Within ML-r2SCAN, amorphous Zr61Ti31Si8 (remark: a learned potential made the glass) is found to have an energy of formation ΔEf of -0.02 eV per atom. Within ML-r2SCAN, amorphous Fe79Zr4B17 (remark: a learned potential made the glass; the modulus is about 15% above a fully relaxed glass's) is found to have a Young modulus of 160 GPa. Within ML-r2SCAN, Ti7Ta8RuC16 (space group P-1) is found to have a shear modulus μ of 220 GPa. W_{Nb} in In7 Nb7 O45 Rb1 Ti8 (space group Cc) was studied in ML-r2SCAN with HSE06 band edges (remark: further charges may be stable), where its acceptor ionization energy (-1/0) equals 2.60 eV. the (10-10) Co2 Fe2 I1 surface (space group P6_3/mmc) was studied in ML-r2SCAN, where its work function Φ equals 4.30 eV. Within ML-r2SCAN+rVV10, Mo(110) in contact with MoSi-terminated Mo5Si3(110) (W5Si3 type) (remark: this method failed a lab check) is found to have a reversible work per unit area to separate the interface into two free surfaces of 4.87 J/m². Within ML-HSE06, Ta on V's site in Bi4V2O11 (space group P-1) (remark: further charges may be stable) is found to have a (0/+1) thermodynamic transition level above the valence band edge of 0.54 eV. Within ML-r2SCAN, SiO2/HfO2 (amorphous, oxide dipole layer with Be/Ga = 50/50) (remark: a learned potential made the glass; this method failed a lab check; the HfO2 is largely crystalline) is found to have a threshold voltage shift of 0.127 V. Within ML-r2SCAN+rVV10, ordered Si0.5Ge0.5S2 (space group Cm) (for T = 300 K) is found to have a lattice thermal conductivity without isotope scattering of 6.5 W m-1 K-1. Within ML-r2SCAN, IrMo on amorphous HfO2 (remark: a learned potential made the glass) is found to have a W_sep (unrelaxed) of 2.82 J/m². Within ML-DD-RSH-CAM, Si vacancy in Ge5Si11 (space group P1) (remark: further charges may be stable) is found to have a (0/+1) thermodynamic transition level above the valence band edge of 0.13 eV. amorphous (HfO2)0.717(Y2O3)0.087(Al2O3)0.069(ZrO2)0.127 was studied in ML-r2SCAN+rVV10 (remark: a learned potential made the glass), where its density equals 7.85 g/cm³. Cu1 Ge1 Si1 Zr1 (space group P4/nmm) was studied in ML-r2SCAN, where its resistivity ρ at 300 K equals 17.5 μΩ cm. Within ML-r2SCAN, the (103) Al1 Os4 P1 Ti2 surface (space group P4/mmm) is found to have an E_surf of 2.86 J/m². Within ML-r2SCAN+U+rVV10, F3 Mn4 Mo4 O13 (space group Fmmm) is found to have a plasma energy ħω_p of 1.09 eV. the (211) C11H21O2P surface (space group P-1) was studied in ML-r2SCAN+rVV10, where its E_vac − E_VBM equals 5.39 eV.